a-HfMgOxNy (Hf:Mg = 96:4, O:N = 35:65) by ML-r2SCAN (remark: a learned potential made the glass) => εs 25.7